Values estimated by a neural network (not calculations):

(0001) InYb2S6 surface (space group P-3) by ML-r²SCAN+rVV10 → surface formation energy 0.3 J/m²
(10-10) Lu2(HVO3)3 surface (space group P6_3/m) by ML-DFT (r2SCAN) → surface formation energy 0.7 J/m²
BaZnP2O7 (barium zinc diphosphate) (space group P-1), (010) surface by ML-DFT (r2SCAN) → surface formation energy 0.5 J/m²
(105) YPt5In2 surface (space group I4/mmm) by ML-DFT (r2SCAN) → surface formation energy 1.3 J/m²